Machine-learning estimates, not calculations

Ta(110)/SiO2(111) (α-cristobalite type) interface by ML-r²SCAN+rVV10 (remark: this method failed a lab check: a work of adhesion's change between two substrates) → work of separation 1.41 J/m²
Re(0001)/orthorhombic perovskite-type LaInO3(010) interface by ML-r²SCAN+rVV10 (remark: this method failed a lab check: a work of adhesion's change between two substrates) → work of separation 2.52 J/m²
Pt(110) [Fm-3m] with a Co2FeAl(110) [Fm-3m] overlayer by ML-r²SCAN+rVV10 → work of separation 4.89 J/m²
Pd(111) [Fm-3m] with a LaBi(100) [Fm-3m] overlayer by ML-r²SCAN+rVV10 → work of separation 2.62 J/m²
Fm-3m NbN(100) on Pm-3m VTc(110) by ML-r²SCAN+rVV10 → work of separation 3.57 J/m²
AgCuS(010) [Cmcm] with a LaScO3(001) [Pnma] overlayer by ML-r²SCAN+rVV10 → work of separation 0.88 J/m²
Sr4As2O(001) [I4/mmm] with a CuSe2(001) [Pnnm] overlayer by ML-r²SCAN+rVV10 (remark: this method failed a lab check: work of separation) → work of separation 1.26 J/m²
Ag(100) [Fm-3m] with a NbRh3(100) [Pm-3m] overlayer by ML-r²SCAN+rVV10 → work of separation 3.28 J/m²
Ba2CaWO6(001) [I4/m] with a VIr3(100) [Pm-3m] overlayer by ML-r²SCAN+rVV10 (remark: this method failed a lab check: work of separation) → work of separation 1.76 J/m²
Pnma ZrPtGe(100) on R-3m Ti8C5(01-12) by ML-r²SCAN+rVV10 → work of separation 2.97 J/m²
P4/mmm MnPt(001) on I41/a BaWO4(001) by ML-r²SCAN+rVV10 (remark: this method failed a lab check: work of separation) → work of separation 1.02 J/m²
Se(10-10) [P3121] with a ThCl4(100) [I41/amd] overlayer by ML-r²SCAN+rVV10 → work of separation 0.16 J/m²
NaF(100) [Fm-3m] with a CaZnF4(001) [I41/a] overlayer by ML-r²SCAN+rVV10 → work of separation 0.62 J/m²
LaGaO3(100) [Pnma] with an YIr2(110) [Fd-3m] overlayer by ML-r²SCAN+rVV10 (remark: this method failed a lab check: work of separation) → work of separation 2.71 J/m²
Sr(001)/VSi-ended A15-type V3Si(001) interface by ML-r²SCAN+rVV10 (remark: this method has passed no lab check, and failed one on pairs that react) → work of separation 1.95 J/m²
Ti2GaC(10-10) [P63/mmc] with a Pt2Ge3(100) [Pnma] overlayer by ML-r²SCAN+rVV10 → work of separation 2.4 J/m²
P-6m2 ZrTe(10-10) on Pbca ZnAs(001) by ML-r²SCAN+rVV10 (remark: this method failed a lab check: work of separation) → work of separation 0.37 J/m²
SnO2(101) [P42/mnm] with a RuAl(100) [Pm-3m] overlayer by ML-r²SCAN+rVV10 (remark: this method failed a lab check: work of separation) → work of separation 3.22 J/m²
InGaO3(11-20) [P63/mmc] with a BaCu4S3(021) [Cmcm] overlayer by ML-r²SCAN+rVV10 → work of separation 1.11 J/m²
K(110)/wolframite-type MgWO4(010) interface by ML-r²SCAN+rVV10 (remark: this method failed a lab check: a work of adhesion's change between two substrates) → work of separation 0.56 J/m²
Zr3Te(100) [I-4] with a Ba2Nb5O9(001) [P4/mmm] overlayer by ML-r²SCAN+rVV10 → work of separation 2.2 J/m²
Ir(111)/TaN(10−11) (ε-TaN type) interface by ML-r²SCAN+rVV10 (remark: this method has passed no lab check, and failed one on pairs that react) → work of separation 3.82 J/m²
V3Ge(100) [Pm-3n] with a Hf2Si(001) [I4/mcm] overlayer by ML-r²SCAN+rVV10 → work of separation 4.43 J/m²
TlF(100) [Pbcm] with a BaSnF6(10-10) [R-3] overlayer by ML-r²SCAN+rVV10 → work of separation 0.21 J/m²